Properties predicted by machine learning for possibly hypothetical materials (not simulated directly)

## single-layer WSe₂/CoSi₂(111) interface
ML-r2SCAN+rVV10 with HSE06 band edges results
remark: this method failed a lab check
electron Schottky barrier: 1.49 eV

## Al23 Co26 Pt8 Sn2 [No. 166], (10-11)-oriented surface
ML-r²SCAN results
surface energy per unit area: 2.05 J m-2